{"compound": "P3_121 GeO2(10-10)/Ia-3 Sc2O3(100) interface", "method": "ML-r2SCAN+rVV10", "remark": "this method failed a lab check", "work of separation [J/m²]": 2.34}
{"compound": "Pm-3m Rb3AuO(110)/Fd-3m Si(100) interface, coincidence cell 2", "method": "ML-r2SCAN+rVV10", "remark": "this method failed a lab check", "work of separation [J/m²]": 1.04}